Estimated by a model fitted to DFT

Within ML-predicted HSE06, a complex of Au at a C site and a V_Si vacancy in 4H-SiC (remark: shallow levels aren't counted) is found to have a 0/-1 level below the conduction band minimum of 1.72 eV.

Cd on Hf's site next to interstitial O in monoclinic HfO2 was studied in ML-predicted HSE06 (remark: shallow levels aren't counted), where its ε(+1/0) measured down from the conduction band edge equals 4.99 eV.

Within ML-predicted HSE06, the 1NN complex of P at a site normally held by O with Cd substituting for In in bixbyite In2O3 (remark: shallow levels aren't counted) is found to have an energy of the +5/+4 transition below the conduction band bottom of 2.13 eV.

One Zn atom in place of a host In atom adjacent to one Nb atom in place of a host In atom in zinc-blende InP was studied in ML-HSE06 (remark: shallow levels aren't counted), where its +1/0 level below the conduction band minimum equals 0.31 eV.

Within ML-estimated HSE06, Cu substituting for Al next to the O-on-As substitution in cubic AlAs (remark: shallow levels aren't counted) is found to have a 0/-1 thermodynamic level below the CBM of 1.57 eV.

A single Al atom replacing Si paired with Be occupying one Hf site at nearest-neighbour distance in HfSiO4 (I41/amd) was studied in ML-estimated HSE06 (remark: shallow levels aren't counted), where its depth of the 0/-1 level below the CBM equals 6.17 eV.

Within ML-HSE06, interstitial Li next to interstitial N in monoclinic ZrO2 (remark: shallow levels aren't counted) is found to have a charge transition level (+3/+2) below the conduction band minimum of 3.4 eV.

An interstitial Cu atom immediately neighbouring interstitial O in alpha-Al2O3 (R-3c) was studied in surrogate HSE06 (remark: shallow levels aren't counted), where its distance of the 0/-1 level below the conduction band equals 4.11 eV.